A fitted model's guesses for possibly hypothetical materials (not first-principles results):

Calculations on the Cu(110)/PtS$_2$ monolayer junction with ML-r²SCAN+rVV10 yield a unrelaxed work of separation of 1.43 J/m².